Estimates, from a fitted model

For each compound: ML-estimated Debye temperature θ_D [kelvin]; ML-estimated melting temperature [K]; ML-estimated formation enthalpy [eV/at.]; ML-estimated bulk modulus [GPa]
AlO<sub>10</sub>PRuYb<sub>3</sub> = 451 1869 -3.06 168
Mg<sub>2.99</sub>Y<sub>0.01</sub>Sb<sub>1.1</sub>O<sub>0.9</sub> = 410 1631 -1.34 71
Cu<sub>2.5</sub>Ag<sub>0.5</sub>SbSe<sub>4</sub> = 223 836 -0.21 61
Sr<sub>0.94</sub>Mn<sub>0.162</sub>Co<sub>0.648</sub>Te<sub>1.17</sub>O<sub>6</sub> = 364 1358 -1.80 89
AgMgPt<sub>4</sub> = 262 1636 -0.33 189
Ta0.37Ru1.63 = 397 2235 -0.14 287
Co<sub>4</sub>Ge<sub>4</sub>La<sub>3</sub> (Immm) = 320 1530 -0.62 98
As<sub>4</sub>HgIn<sub>2</sub>S<sub>14</sub> = 198 814 -0.24 20.7